Surrogate-model predictions

Within ML-estimated HSE06, Mn interstitial migration in monoclinic hafnium(IV) oxide [P2₁/c] (q=0) is found to have a migration barrier of 2.72 eV.
A substitutional F impurity at the O site paired with a Na interstitial defect in monoclinic zirconium(IV) oxide was studied in ML-HSE06, where its binding energy Eb (F_O⁺¹ + Naᵢ⁺¹ → (F_O-Naᵢ)⁺², energy released on pairing) equals -0.13 eV.
Within estimated HSE06, a substitutional Au impurity at the C site paired with a Be interstitial defect in 3C-carborundum is found to have a binding energy Eb (Au_C⁻³ + Beᵢ⁺² → (Au_C-Beᵢ)⁻¹, energy released on pairing) of 3.93 eV.